Estimates from a network trained on simulations for possibly hypothetical materials.

BaCu2SnSe4 in Ama2, at 300 K / ML-r2SCAN / lattice thermal conductivity κl in the absence of isotopic disorder: 1.30 W m⁻¹ K⁻¹
amorphous Nb0.9Hf0.1O2.45/4H-SiC interface / ML-r2SCAN with hybrid band edges (remark: a learned potential made the glass; this method failed a lab check) / conduction-band offset ΔEc (Nb0.9Hf0.1O2.45 minus 4H-SiC): -0.17 eV